Machine-learning estimates, not calculations

Q: What does ML-r²SCAN+rVV10 give for CaCl2 (110) (Pnnm) grown on RbYS2 (10-14) (R-3m)?
A: The work of separation is 0.58 J/m².

Task: estimate the ML-r²SCAN+rVV10 result for TaGe2 (0001) (P6222) grown on Li2O (111) (Fm-3m) (remark: this method failed a lab check: work of separation).
Answer: work of separation 0.98 J/m²